Surrogate-model predictions

| crystal | space group | case | method | remark | result |
|---|---|---|---|---|---|
| 3C-SiC | F-43m | first-neighbour pair formed by a single Be atom replacing Si and the Ti_C substitutional defect | ML-HSE06 | shallow levels aren't counted | transition level below conduction band (+2/+1) 1.98 eV |
| diamond cubic Si | Fd-3m | Ga occupying one Si site adjacent to Mg substituting for Si | surrogate HSE06 | shallow levels aren't counted | transition level below conduction band (+1/0) 1.05 eV |
| α-Al2O3 | - | C_i-Co_i complex | ML-HSE06 | shallow levels aren't counted | transition level below conduction band (0/-1) 2.99 eV |
| monoclinic ZrO2 | - | La_Zr-Re_Zr pair | ML-predicted HSE06 | shallow levels aren't counted | transition level below conduction band (0/-1) 1.33 eV |